# Surrogate-model predictions (not calculations)

According to ML-r2SCAN+rVV10, the (0001) surface of Bi9Al3O2 (P-3m1) has a work function of 4.30 eV.